To the reader: each result here is what a machine-learned model estimates the named functional would give, not a calculation or measurement. Some random noise has been added.

In this work, the incremental interstitial binding energy for a vacancy decorated with four Ge on adjacent substitutional sites in silicon with one Pd atom in an interstitial position attached (remark: all defects neutral) at the ML-estimated HSE06 level is 3.4 eV.
Turning to an interstitial Mn atom adjacent to Zn on the Ge sublattice in SiGe, the ML-estimated HSE06 pair binding energy (neutral charge states, negative if unbound) amounts to 1.5 eV.
Here the interfacial work of separation (both surfaces relaxed, impurity retained by the one that binds it more strongly) for Ni(001) deposited over C at a dose of 4.2e14 cm^-2 on corundum-type Al2O3(11-20) (remark: this method failed a lab check: a work of adhesion's change between two substrates) is given by ML-estimated r2SCAN+rVV10 as 1.09 J/m².
With the ML-estimated HSE06 functional, the binding energy (separated minus paired, all defects neutral) for substitutional P and Ba occupying one Ge site on neighbouring sites in germanium works out to about 2.07 eV.
[ML-estimated r2SCAN] The relaxed work of adhesion for the Sn(100)/rutile-type SnO2(101) stack with S at an areal density of 10.1 nm^-2 between the layers (remark: not checked against measurements) is 0.71 J/m².
